Estimated by a model fitted to DFT

The silicon–vacancy pair moving on the zirconium sublattice in ZrO2 (zirconium oxide) [P42/nmc] (tetragonal, -4 charge state) was studied in ML-estimated r²SCAN, where its migration barrier equals 3.36 eV.